Predictions of a model fitted to DFT for possibly hypothetical materials:

Se₄AuAl₃ (110) surface in P4/mmm / ML-r²SCAN / surface energy γ 0.23 J m-2
V₅W₃O₂₀ in P1 / ML-r²SCAN+U / hole effective mass 8.8 mₑ
In3RuN4F in I4/mcm, (101) surface / ML-r²SCAN+rVV10 / surface energy γ 0.99 J m-2
AlGaN₂(0001̄) contacted by ScRe₂ / ML-r²SCAN with HSE06 band edges (remark: this method failed a lab check) / Schottky barrier Φn 0.75 eV
amorphous Ga13In19Te68 / ML-r²SCAN+rVV10 (remark: a learned potential made the glass) / formation energy per atom (E_form) -0.23 eV atom⁻¹
SrSnₓTi₁₋ₓO₃ (x = 0.25)/KNbO₃ heterojunction, coherently strained to (001)-oriented LaAl₀.₂₅Sc₀.₇₅O₃ / an ML model of a dielectric-dependent hybrid + SOC (remark: this method failed a lab check) / CBO (KNbO₃ − SrSn₀.₂₅Ti₀.₇₅O₃) -0.72 eV
Cu₃ZrO₅ in P2₁/c / ML-HSE06 / estimated electronic band gap 2.96 eV
K₂Rb₄AcYH₁₂ in P3̄m1 / ML-r²SCAN / estimated electronic band gap 2.88 eV
TiRh3 on ZnSe(001) / ML-r²SCAN with HSE06 band edges (remark: this method failed a lab check) / Schottky barrier Φn 1.16 eV
ScNi₃Fe₃O₄ in P6̄m2 / ML-r²SCAN / plasma energy 2.42 eV
GaAs/AlₓGa₁₋ₓAs (x = 0.8125) heterojunction, coherently strained to (001)-oriented AlAs₀.₄₃₇₅P₀.₅₆₂₅ / ML-HSE06 + SOC (remark: this method failed a lab check) / CBO (Al₀.₈₁₂₅Ga₀.₁₈₇₅As − GaAs) -0.09 eV
MgS₁₋ₓSeₓ (x = 0.5625)/Si₁₋ₓGeₓ (x = 0.8125) heterojunction, coherently strained to (001)-oriented InP / ML-HSE06 + SOC (remark: this method failed a lab check) / CBO (Si₀.₁₈₇₅Ge₀.₈₁₂₅ − MgS₀.₄₃₇₅Se₀.₅₆₂₅) -0.67 eV
Mn₅Sn₇ (110) surface in I4mm / ML-r²SCAN / surface energy γ 0.72 J m-2
BiScO3/KNbO3 on K0.5Ag0.5TaO3(001) / an ML model of a dielectric-dependent hybrid + SOC (remark: this method failed a lab check) / VBO (BiScO₃ − KNbO₃) 0.71 eV
ScIn(BO₃)₂ (101̄4) surface in R3̄ / ML-r²SCAN / surface energy γ 1.00 J m-2
Ca₃La₂WO₉ in P3̄m1 / ML-r²SCANh (remark: without LO-TO splitting) / highest Γ-point phonon frequency 817 1/cm
hexagonal ScAl₃C₃(0001)/6H SiC(0001)A, fit 2 / ML-r²SCAN+rVV10 (remark: this method failed a lab check) / interfacial work of separation 4.08 J m-2
α-Nd₂S₃(100)/rhombohedral AlF₃(101̄4) / ML-r²SCAN+rVV10 (remark: this method failed a lab check) / interfacial work of separation 1.05 J m-2
largely disordered Ni₃Sr/amorphous ZrO₂ stack / ML-r²SCAN (remark: a learned potential made the glass) / work of separation W_sep without relaxation 3.04 J m-2
InₓGa₁₋ₓN (x = 0.0625)/AlₓGa₁₋ₓN (x = 0.8125) heterojunction, coherently strained to (101̄0)-oriented GaN / ML-HSE06 + SOC (remark: this method failed a lab check) / VBO (In₀.₀₆₂₅Ga₀.₉₃₇₅N − Al₀.₈₁₂₅Ga₀.₁₈₇₅N) 0.53 eV
a-Si₀.₆₃Al₀.₂₅Sc₀.₁₂O₁.₀₄N₀.₅₁ / an ML model of a learned potential / density ρ 2.81 g cm⁻³
Al₀.₆₂₅Ga₀.₃₇₅As₀.₉₃₇₅P₀.₀₆₂₅/GaAs heterojunction, coherently strained to (110)-oriented InP / ML-HSE06 + SOC (remark: this method failed a lab check) / VBO (Al₀.₆₂₅Ga₀.₃₇₅As₀.₉₃₇₅P₀.₀₆₂₅ − GaAs) -0.35 eV
Hg3IrO2Cl6 in C2/m / ML-r²SCAN+rVV10 / formation energy per atom -0.74 eV atom⁻¹
Ba₄Cu₂Bi₂O₉ in Fmmm / ML-TASK / estimated electronic band gap 0.57 eV